ML estimates for known or invented materials:

| crystal | space group | theory | total solar absorptance of an opaque surface [%] |
|---|---|---|---|
| Hf5InPb3 | No. 193 | ML-DFT (r2SCAN) | 47.2 |
| MoCo2Ge | P4/mmm | ML-DFT (r2SCAN) | 41.2 |
| KZr4N5 | R-3m | ML-DFT (r2SCAN) | 49.8 |
| InPb3 | No. 139 | ML-DFT (r2SCAN) | 17.3 |
| Pd2PtTe3 | No. 71 | ML-DFT (r2SCAN) | 34.3 |
| Ca2CoZr7 | No. 115 | ML-DFT (r2SCAN) | 40.1 |
| InGeMoAl | No. 216 | ML-DFT (r2SCAN) | 50.2 |
| Ca2PtGa7 | P-4m2 | ML-DFT (r2SCAN) | 37.6 |
| Cu2Ge | No. 129 | ML-DFT (r2SCAN) | 23.6 |
| LaPt2P2 | No. 129 | ML-DFT (r2SCAN) | 48.8 |
| In2AgAu3Zn4 | P-4m2 | ML-DFT (r2SCAN) | 19.5 |
| Ca4Sc3Si | No. 216 | ML-DFT (r2SCAN) | 44.8 |
| Zr2CrCo2Si4 | No. 164 | ML-DFT (r2SCAN) | 47.6 |
| ErMgNi | No. 62 | ML-DFT (r2SCAN) | 35.7 |
| Sc4TiGe12Ru3Pt5 | No. 229 | ML-DFT (r2SCAN) | 46.7 |
| SrPr2Ir | No. 65 | ML-DFT (r2SCAN) | 45.7 |
| YHg2In3 | No. 65 | ML-DFT (r2SCAN) | 25.5 |
| LaTi5Al3Zn3Pt | I4/mmm | ML-DFT (r2SCAN) | 42.5 |
| LaRuPF | No. 129 | ML-DFT (r2SCAN) | 59.4 |
| Cu3Sb4Rh2Au4 | No. 8 | ML-DFT (r2SCAN) | 36.5 |
| Sc6Rh5Mg | Immm | ML-DFT (r2SCAN) | 41.1 |
| Ag2Pd3Te8 | No. 12 | ML-DFT (r2SCAN) | 35.6 |
| Ru2Pd3Sb5 | No. 139 | ML-DFT (r2SCAN) | 41.6 |
| Y6Ir2PdSe3 | No. 12 | ML-r2SCAN+rVV10 | 56.2 |
| Hf7Mg2ZnSi7Pd14 | No. 156 | ML-DFT (r2SCAN) | 48.5 |
| ZrPd6Cu5 | Cmmm | ML-DFT (r2SCAN) | 38.8 |
| Sc2CuAl5 | Pbam | ML-DFT (r2SCAN) | 41.3 |
| TbNiAg3BPd5 | No. 10 | ML-DFT (r2SCAN) | 39.2 |
| Nd2CoTlAl | No. 123 | ML-DFT (r2SCAN) | 43.6 |
| Pd9Ga2Ge | No. 123 | ML-DFT (r2SCAN) | 36.9 |
| La3Bi2S | No. 164 | ML-r2SCAN+rVV10 | 63.3 |
| YAgSi | Imm2 | ML-DFT (r2SCAN) | 50.6 |